A fitted model's guesses for materials that may not exist (not simulated directly).

BeNiP₂S₆ (P2₁) by ML-r²SCAN+rVV10 => bulk modulus 36.7 GPa
Tl5In4I9 (I4/mmm), interstitial H by an ML model of the study of a defect (r²SCAN+rVV10, against HSE06's band edges, with one trapped carrier's self-interaction removed) (remark: further charges may be stable) => defect's formation energy in mid-gap, under the growth that favours it 1.54 eV